Estimated by a model fitted to DFT

Within ML-predicted r2SCAN+rVV10, Nb3S4(10-10) on top of PrMg(111) is found to have a work of separation (WoS) of 2 J m-2.

Within ML-predicted r2SCAN+rVV10, WC(10-11) on top of Ag(111) is found to have a work of separation (WoS) of 2.73 J m-2.

TiH2(101) on top of Ir3Si(110) was studied in ML-predicted r2SCAN+rVV10, where its work of separation (WoS) equals 4.04 J m-2.

Within ML-predicted r2SCAN+rVV10, Cmcm YGe(010) on P42/mnm RuO2(101) is found to have a work of separation (WoS) of 3 J m-2.

R-3m NaYS2(0001) on P-3m1 Li2CeP2(0001) was studied in ML-predicted r2SCAN+rVV10, where its work of separation (WoS) equals 0.78 J m-2.

Within ML-predicted r2SCAN+rVV10, Fm-3m NdS(100) on Fd-3m PrPt2(100) is found to have a work of separation (WoS) of 1.93 J m-2.

Within ML-predicted r2SCAN+rVV10, ZrGe2(001) on top of InF3(10-14) (remark: this method failed a lab check: work of separation) is found to have a work of separation (WoS) of 1.47 J m-2.

Fm-3m Co2FeAl(111) on Im-3m Nb(100) was studied in ML-predicted r2SCAN+rVV10, where its work of separation (WoS) equals 5.05 J m-2.

the Pb(111)/WO2(100) interface was studied in ML-predicted r2SCAN+rVV10 (remark: this method has passed no lab check, and failed one on pairs that react), where its interfacial cleavage energy equals 0.8 J m-2.

Ta(100) on top of Tl(0001) was studied in ML-predicted r2SCAN+rVV10, where its work of separation (WoS) equals 2.25 J m-2.

Within ML-predicted r2SCAN+rVV10, ErMg(111) on top of In(101) is found to have a work of separation (WoS) of 2.37 J m-2.

P6/mmm TaB2(10-12) on Fm-3m PmPo(100) was studied in ML-predicted r2SCAN+rVV10, where its work of separation (WoS) equals 2.27 J m-2.

Within ML-predicted r2SCAN+rVV10, Cu(110) on top of LiGa(110) is found to have a work of separation (WoS) of 2.66 J m-2.

monoclinic Ga2O3(100) on top of MgGeAs2(001) was studied in ML-predicted r2SCAN+rVV10, where its work of separation (WoS) equals 0.57 J m-2.

the Ir(001)/Ca-terminated CaSnO3(010) interface was studied in ML-predicted r2SCAN+rVV10 (remark: this method failed a lab check: a work of adhesion's change between two substrates), where its interfacial cleavage energy equals 1.37 J m-2.

ZrSi(001) on top of cubic CdSe(110) was studied in ML-predicted r2SCAN+rVV10 (remark: this method failed a lab check: work of separation), where its work of separation (WoS) equals 1.22 J m-2.

Within ML-predicted r2SCAN+rVV10, the In(101)/corundum-type Ga2O3(11−20) interface (remark: this method failed a lab check: a work of adhesion's change between two substrates) is found to have an interfacial cleavage energy of 0.79 J m-2.

Fm-3m Co2MnGe(110) on Fm-3m Al(110) was studied in ML-predicted r2SCAN+rVV10, where its work of separation (WoS) equals 3.42 J m-2.

Within ML-predicted r2SCAN+rVV10, P4/mbm YB4(001) on C2/c Ta2O5(111) (remark: this method failed a lab check: work of separation) is found to have a work of separation (WoS) of 2.44 J m-2.

TiAlN2(001) [rock salt (100)] on top of TbTe(100) was studied in ML-predicted r2SCAN+rVV10, where its work of separation (WoS) equals 1.14 J m-2.

Mo(110) on top of Hf5Ge3(10-10) was studied in ML-predicted r2SCAN+rVV10, where its work of separation (WoS) equals 4.95 J m-2.

Within ML-predicted r2SCAN+rVV10, TaGe2(10-10) on top of V3Sb(110) is found to have a work of separation (WoS) of 5.29 J m-2.

Cmcm TaB(111) on Cmcm BaPd(010) was studied in ML-predicted r2SCAN+rVV10, where its work of separation (WoS) equals 1.51 J m-2.

HfC(100) on top of Cu2GeS3(010) was studied in ML-predicted r2SCAN+rVV10 (remark: this method failed a lab check: work of separation), where its work of separation (WoS) equals 1.06 J m-2.